Estimated by a model fitted to DFT

Compound & Space group & Case & Theory & Result \\
\hline
monoclinic hafnium oxide & P2_1/c, No. 14 & F-N pair (F_i–N_i) & ML-HSE & E_bind for F_i (q = -1) + N_i (q = +2) -> (F_i-N_i) (q = +1) (positive = bound) 1.26 eV \\
α-quartz silica & - & Al-vacancy pair (Al_Si–V_Si) & estimated HSE & E_bind for Al_Si (q = +1) + V_Si (q = 0) -> (Al_Si-V_Si) (q = +1) (positive = bound) 2.44 eV \\
4H-silicon carbide & - & Sb-vacancy pair (Sb_Si–V_Si) & ML-estimated HSE & E_bind for Sb_Si (q = +1) + V_Si (q = 0) -> (Sb_Si-V_Si) (q = +1) (positive = bound) 0.22 eV \\
sapphire (alumina) & - & vacancy-Cu pair (V_Al–Cu_i) & ML-predicted HSE & E_bind for V_Al (q = -3) + Cu_i (q = +2) -> (V_Al-Cu_i) (q = -1) (positive = bound) 4.11 eV \\
tetragonal zirconia & - & Mo_i diffusion, q = +2 & estimated r²SCAN & migration barrier 2.16 eV \\
wurtzite gallium nitride & - & Cd-Fe pair (Cd_Ga–Fe_i) & ML-predicted HSE & E_bind for Cd_Ga (q = -1) + Fe_i (q = 0) -> (Cd_Ga-Fe_i) (q = -1) (positive = bound) 0.3 eV \\